Estimated by a model fitted to DFT

We ran ML-estimated HSE06 on manganese replacing aluminum paired with the oxygen self-interstitial (Mn_Al–Oᵢ) in corundum (aluminum(III) oxide) (remark: shallow levels aren't counted) and found that its E(0/-) - E_VBM is 3.52 eV.

We ran ML-HSE06 on rhenium replacing hafnium paired with tungsten replacing hafnium (Re_Hf–W_Hf) in monoclinic hafnium(IV) oxide (remark: shallow levels aren't counted) and found that its E(3+/2+) - E_VBM is 2.59 eV.